Surrogate-model predictions

With ML-predicted DFT-HSE06, we obtain for a hydrogen interstitial defect adjacent to zirconium substituting for germanium in α-quartz germanium dioxide (P3121) a binding energy E_b (energy released on pairing) for Fermi energy at mid-gap of 0.26 eV.
With ML-predicted DFT-HSE06, we obtain for hafnium substituting for gallium adjacent to hafnium substituting for gallium in α-gallium nitride a binding energy E_b (energy released on pairing) for Fermi energy at the conduction band edge of -0.17 eV.
With surrogate DFT-HSE06, we obtain for lithium substituting for gallium adjacent to chlorine substituting for oxygen in beta-gallium oxide (remark: shallow levels aren't counted) a (1+/2+) double donor level above the valence band of 0.63 eV.
Calculations on a zinc substitutional adjacent to a silver substitutional in silicon-I with estimated DFT-HSE06 yield a binding energy E_b (energy released on pairing) for (Ag_Si–Zn_Si)¹⁺ formed from Ag_Si¹⁺ + Zn_Si⁰ of 1.73 eV.
Calculations on a lithium interstitial defect adjacent to a chlorine interstitial defect in 2H-tungsten diselenide (P63/mmc) with estimated DFT-HSE06 yield a binding energy E_b (energy released on pairing) for (Cl_i–Li_i)⁰ formed from Cl_i¹⁻ + Li_i¹⁺ of 0.7 eV.
With estimated DFT-HSE06, we obtain for a sodium interstitial defect adjacent to arsenic substituting for nitrogen in wurtzite aluminum nitride a binding energy E_b (energy released on pairing) for neutral pair from neutral constituents of 0.22 eV.
Calculations on an iron interstitial defect adjacent to tantalum substituting for molybdenum in 2H-molybdenum disulfide with ML-predicted DFT-HSE06 yield a binding energy E_b (energy released on pairing) for Fermi energy at the valence band edge of 0.99 eV.
Calculations on silicon substituting for hafnium adjacent to magnesium substituting for zirconium in ordered Hf0.5Zr0.5O2 (Pc) (modeled as an ordered alloy) with estimated DFT-HSE06 yield a binding energy E_b (energy released on pairing) for (Mg_Zr–Si_Hf)³⁻ formed from Mg_Zr²⁻ + Si_Hf¹⁻ of 0.12 eV.
With ML-DFT-HSE06, we obtain for Sc on Hf's site next to Si on Hf's site in monoclinic HfO2 (P21/c) a binding energy E_b (energy released on pairing) for (Sc_Hf–Si_Hf)⁰ formed from Sc_Hf¹⁻ + Si_Hf¹⁺ of 0.54 eV.
Calculations on O on N's site next to Ta on Si's site in β-Si3N4 (P63/m) with estimated DFT-HSE06 (remark: shallow levels aren't counted) yield a (4−/2−) transition level above the valence band of 5.63 eV.
With surrogate DFT-HSE06, we obtain for diffusion of oxygen-site carbon via oxygen vacancies in tetragonal zirconia (P42/nmc) (q = 0) a migration barrier of 1.45 eV.
With estimated DFT-r2SCAN, we obtain for Co migration by the vacancy mechanism in SiC (P63mc) (4H, on C's site, paired with a vacancy of C, charge -1) a migration barrier of 4.39 eV.